Within ML-r2SCAN meta-GGA, Co5 Zn5 Zr2 in Pmmm, no. 47 is found to have an atomic volume of 14.1 Å³/atom.